ML-r²SCAN predicts that HfMoO4 (P-1) (at 300 K) has a k_L (no isotope scattering) of 15 W/m-K. ML-HSE06+D3 predicts that triclinic C28H26O4F8S14 (P-1) has a predicted band gap of 0.8 eV. an ML model of the study of a defect (r2SCAN, against HSE06's band edges, with one trapped carrier's self-interaction removed) predicts that lithium incorporated on the cadmium sublattice (Li(Cd)) in rhombohedral cadmium(II) oxide (R3m) (remark: further charges may be stable) has a formation energy of the defect with the Fermi level at mid-gap, under growth conditions that favour it of 1.4 eV. ML-r2SCAN+rVV10 predicts that the N_O + O_N antisite pair in triclinic C14H28Co3N6O20As4 (P-1) (charge: 0) has a formation energy of a pair of neighbouring anti-site defects of 1.0 eV. ML-r²SCAN predicts that the crystalline Lu3Re–a-HfSiO4 interface (remark: a learned potential made the glass; this method failed a lab check) has an effective work function of 3.7 eV. ML-r²SCAN gives the dilute limit of La doping in cubic tungsten (Im-3m) a heat of solution with respect to the pure elemental solute of 4.8 eV. ML-r2SCAN+rVV10 on a learned potential's paths predicts that cesium vacancy (Va(Cs)) diffusion in orthorhombic Cs2ZnInBi2 (Ibam) (path: the easiest) has a barrier height for migration of 0.5 eV. ML-r²SCAN predicts that the (111) facet of tetragonal CaZn15Be16S32 (I-4m2) has a γ_surf of 0.7 J/m2. ML-HSE predicts that cubic Zn2Pd3O8 (P4332) has a predicted band gap of 2.7 eV. ML-GGA-PBEsol predicts that the (21-30) surface of FeNi9Sb2 (P-62m) has an E_vac − E_F of 4.5 eV. ML-r²SCAN predicts that Ni-Ta-Al metallic glass (24 at.% Ta and 6 at.% Al, balance Ni) (remark: a learned potential made the glass; the modulus is about 15% above a fully relaxed glass's) has a Young's modulus (Y) of 144 GPa. ML-r²SCAN gives Fe-Ni-Ta-Si metallic glass (33 at.% Ni, 11 at.% Ta and 11 at.% Si, balance Fe) (remark: a learned potential made the glass; the modulus is about 15% above a fully relaxed glass's) a Young's modulus (Y) of 146 GPa. ML-DD-RSH-CAM gives beryllium incorporated on the boron sublattice (Be(B)) in orthorhombic AlB3C3 (Pnma) (remark: further charges may be stable) an E(−1/0) - E_VBM of 0.3 eV. ML-r2SCAN+rVV10 predicts that Cs2AgBr7 (I4/mmm) has a valence-band hole effective mass of 0.6 mₑ. ML-r2SCAN+rVV10 gives the Ti(0001)/MoTe2 monolayer junction an unrelaxed separation energy per unit area of 1.6 J/m2. ML-HSE gives Rb2BaBr4·2H2O (P42/mnm) a high-frequency dielectric constant of 2.7. ML-r2SCAN+rVV10 with HSE06 band edges gives Os(0001)/YF3(010) an n-type barrier height of 4.1 eV. ML-r²SCAN predicts that monoclinic In3Ag2Sn6Ge3Pd (C2/m) has a room-temperature resistivity of 54 micro-ohm cm. ML-r²SCAN gives Ge3P4 (I-42m) a predicted band gap of 0.3 eV. ML-r²SCAN predicts that tetragonal Mg3SrO4 (I4/mmm) has a static dielectric constant κ of 23. ML-r²SCAN predicts that a-As-Ge-Se-Ag (23 at.% Ge, 12 at.% Se and 8 at.% Ag, balance As) (remark: a learned potential made the glass) has a DC dielectric constant of 22. ML-r²SCAN gives the Ta3Sn/InAlAs2(001) metal-semiconductor junction a γ_int of 0.7 J/m2. ML-HSE gives thulium incorporated on the mercury sublattice (Tm(Hg)) in trigonal mercuric selenide (P3221) (remark: further charges may be stable; 4f levels left out) an E(0/+1) - E_VBM of 1.4 eV. an ML model of a dielectric-dependent hybrid + spin-orbit coupling gives the K0.5Ag0.5Ta0.75Nb0.25O3/Sr0.5Pb0.5HfO3 interface, (001) orientation, at the in-plane lattice constant of SrZr0.5Ti0.5O3 (remark: this method failed a lab check) a ΔE_v (K0.5Ag0.5Ta0.75Nb0.25O3 relative to Sr0.5Pb0.5HfO3) of -0.7 eV.